Surrogate-model predictions

{"formula": "Ag(001)/Ta₂C(0001) interface", "xc": "surrogate r2SCAN+rVV10", "remark": "this method has passed no lab check, and failed one on pairs that react", "separation work [J/m²]": 3.3}